Estimates, from a fitted model

# ML-estimated thermal conductivity [W m⁻¹ K⁻¹]; ML-estimated bulk modulus K [gigapascals]; ML-estimated enthalpy of formation [eV/atom]; ML-estimated characteristic Debye temperature [kelvins]
SrCe₂NiS₅, 1.1, 68, -1.98, 281
InCuSCl₂, 1.3, 34, -0.90, 207
Er₂Au₅I₂₁, 0.45, 13, -0.47, 104
PtGa₄Nb₂, 9, 160, -0.48, 312
Si2Ge3As6O25, 5.9, 63, -1.80, 459
Al0.9B0.1HO2, 4.8, 110, -2.56, 792
Zn₀.₇Mg₀.₃Se, 4.2, 59, -1.05, 265
Se₄W₃O, 5.9, 60, -0.71, 198
KAlS2 (Pna21), 2.3, 28, -1.56, 273
KPS₂, 1.8, 15, -0.79, 200
VNiSb, 5.1, 120, -0.26, 316
As₁.₁Sb₀.₉O₃, 2.0, 22, -1.41, 242
Yb₆CeFe₁₀O₂₆, 4.3, 160, -2.58, 472
BaSbIr, 5.6, 80, -0.73, 194
Li2B4S7 (I41cd), 3.7, 20, -0.76, 324
Cu₃.₈Ag₀.₂TiS₄, 1.4, 72, -0.71, 315